Machine-learning estimates, not calculations

## 3C-SiC (F-43m), P on Si's site next to Se on Si's site
ML-predicted HSE06 results
complex binding energy for P_Si• + Se_Si• + e⁻ → (P_Si–Se_Si)• (energy released on pairing): 0.06 eV

## sapphire (aluminum(III) oxide), La_Al–S_O complex
surrogate HSE06 results
complex binding energy for La_Al• + S_O••• → (La_Al–S_O)•••• (energy released on pairing): 1.87 eV